ML-r²SCAN+rVV10 predicts that the (010) surface of Pr2AlTe (Cmcm) has a surface energy per unit area of 0.5 J m⁻². ML-r2SCAN meta-GGA gives orthorhombic iridium zirconium silicide Ir$_{2}$ZrSi (Cmcm) a predicted band gap of 0.0 eV. ML-r²SCAN+D3 gives melt-quenched amorphous Ga$_{0.55}$Te$_{0.26}$Si$_{0.1}$Ge$_{0.09}$ (remark: a learned potential made the glass) a formation energy per atom (ΔE$_{f}$) of -0.2 eV/atom. ML-r2SCAN meta-GGA predicts that the (110) surface of ThNi4Al (F-43m) has a work function of 3.8 eV. ML-r²SCAN+rVV10 predicts that Si2H10MgN8Br4 (P21/c) has an electron effective mass m* of 0.5 m_e. ML-r2SCAN meta-GGA predicts that cubic Hf$_{7}$ScSn$_{8}$Ir$_{8}$ intermetallic (F-43m) (remark: without LO-TO splitting) has a highest phonon wavenumber at q = 0 (without LO–TO splitting) of 208 cm⁻¹. ML-r²SCAN+rVV10 with HSE06 band edges predicts that the hexagonal BN(0001)/Ca$_{4}$As$_{2}$O(001) heterointerface has a valence band discontinuity ΔE$_{v}$ (positive if higher in BN) of -3.2 eV. ML-r2SCAN meta-GGA gives a (301)-oriented surface of tetragonal Ni$_{4}$Ti$_{5}$ intermetallic (I4/mmm) a work function of 4.2 eV. ML-r²SCAN+rVV10 predicts that hexagonal barium beryllium germanide BaBeGe(10-11) (P6$_{3}$/mmc) has a work function of 2.5 eV. an ML model of a dielectric-dependent hybrid+SOC gives the PbSn$_{x}$Ti$_{1-x}$O$_{3}$ (x = 0.75)/BaSn$_{x}$Ge$_{1-x}$O$_{3}$ (x = 0.5) heterojunction, pseudomorphic on SrTiO$_{3}$(001) (remark: this method failed a lab check) a valence band discontinuity ΔE$_{v}$ (positive if higher in PbSn$_{0.75}$Ti$_{0.25}$O$_{3}$) of 0.9 eV. an ML model of the study of a defect (r²SCAN+rVV10, against HSE06's band edges, with one trapped carrier's self-interaction removed) predicts that substitutional vanadium on the Sn site in monoclinic potassium tin selenide K$_{2}$SnSe$_{2}$ (P2$_{1}$/c) (remark: further charges may be stable) has a mid-gap defect formation energy in the most favourable chemical-potential limit of 1.1 eV. ML-r2SCAN meta-GGA predicts that Sc4Mg9Ca3 (R-3m) has a modulus of rigidity (G) of 21 GPa. ML-HSE06 hybrid DFT gives HgNb6S8 (P-3) a predicted band gap of 0.0 eV. ML-HSE06 hybrid DFT predicts that rhombohedral rubidium thallium iodide RbTlI$_{2}$(10-11) (R-3m) (from the bulk band edges) has an ionization potential (IP) of 5.7 eV. ML-r2SCAN meta-GGA predicts that a dilute In solute in P (Fm-3m) has a dissolution energy from the elemental solute of 0.5 eV. ML-r2SCAN meta-GGA predicts that CaZr2 (Fd-3m) has a compression modulus of 56 GPa.